Estimated by a model fitted to DFT

estimated r²SCAN+rVV10 predicts that tungsten(110)/α-MoB-type tungsten monoboride (110) (remark: this method has passed no lab check, and failed one on pairs that react) has a work of separation W_sep of 4.96 J m-2.